| Crystal | Functional | Remark | Work of separation [J/m²] |
|---|---|---|---|
| TbHg(111) [Pm-3m]/CaMg2Bi2(10-11) [P-3m1] interface | ML-r²SCAN+rVV10 | this method failed a lab check | 1.31 |